Estimates, from a fitted model

Table. ML-estimated work function [eV].
V3Os: 4.5
NiSr: 2.5
PbBi0.3In1.7Yb4: 3.2
Lu2.6Sr0.4Mn2O7: 4.0
Co0.95Sb0.05 (space group P63/mmc, #194): 4.8
Sr7Ir6O19: 3.9
EuZnLaF: 2.9
TlBi0.16Sb0.84Te2: 4.8
Te2N: 4.8
NaFeP: 2.7
PbBi0.2Sb1.8Te4: 5.0
BPt2: 5.4
LaZr6: 3.5
AsSeH2Cl6: 5.5
InV3O9: 5.9
ZrS0.77Te1.23: 5.1
Li6Pb3WO11: 5.1
ZrS0.38Se1.62: 5.3
CrAsS4: 4.9
CsCa2As2: 2.3
SnP2O6: 5.1
Ti0.1Nb0.9Ni: 4.4
Ce0.02La0.98C2: 2.2
ZrS0.54Se1.46 (space group P-3m1, #164): 5.3
EuCu: 2.9
Bi0.31Sb1.69Te1.85Se1.15 (space group R-3m, #166): 5.0
Gd2LaAsO7: 4.7
P2Se6Sn: 4.8
Na3Cd2S4: 4.3
Sm3Zr2S10: 4.9
Zn0.56Sn1.44N2: 4.6
SnMnS2: 4.4